Approximate values: calculated results with some random noise added.

Approximate r²SCAN energy on the Ga site in the eighth atomic layer of GaAs relative to the main interface site for Cd in place of Al or Ga at the interface of Al0.5Ga0.5As on GaAs(001) (1.56×10¹⁴ per cm²): about -0.03 eV.
Result for Si_Al, Si_Ga or Si_In at the In₀.₅Al₀.₅P/In₀.₅Ga₀.₅P(001) interface (1.55×10¹⁴/cm²), approximate HSE level, relative energy for In-site substitution in the fourth In₀.₅Ga₀.₅P atomic layer (main interface site = 0): about 0.04 eV.
The energy change on moving the impurity from the main interface site to the As site in the 7th atomic layer of In₀.₅Ga₀.₅As that approximate r²SCAN assigns to substitutional Bi on the As site at the In₀.₅Al₀.₅As/In₀.₅Ga₀.₅As(001) interface (1.44×10¹⁴/cm²) is -0.04 eV.
The approximate r²SCAN number for the energy at the Si site in the second atomic layer of Si₀.₅Ge₀.₅ relative to the main interface site of N substituting for Ge or Si at the interface between Si₀.₅Ge₀.₅ and the Ge(001) substrate (1.55×10¹⁴/cm²) (remark: another sort of site lies lower; the alloy is an ordered stand-in) is 0.07 eV.
